A fitted model's guesses for real and hypothetical materials (not simulated directly).

When In6Cu3HgTe6 in Pm is calculated with ML-r2SCAN+rVV10, the D(E<sub>F</sub>) with spin-orbit interaction is 0.197 per eV per atom.
When K2Ga3SbO8 in R-3m is calculated with ML-HSE06 hybrid DFT, the estimated lowest direct bandgap including spin-orbit interaction is 4.62 eV.